Machine-learning estimates, not calculations

## I4/m Ti5Te4(110) on P63/mmc TlInS2(10-10)
estimated r2SCAN+rVV10 results
remark: this method failed a lab check: work of separation
work per unit area to separate the interface into two free surfaces: 0.6 J/m2

## C2/m Nb6C5(110) on R-3m Y2C(0001)
estimated r2SCAN+rVV10 results
work per unit area to separate the interface into two free surfaces: 2.6 J/m2

## tantalum (111) (Im-3m) with a tantalum disilicide (10-11) (P6422) overlayer
estimated r2SCAN+rVV10 results
work per unit area to separate the interface into two free surfaces: 5.1 J/m2

## iridium (111) deposited on diamond-type carbon (001)
estimated r2SCAN+rVV10 results
remark: this method failed its lab check
reversible work per unit area to separate the interface into two free surfaces: 3.7 J/m2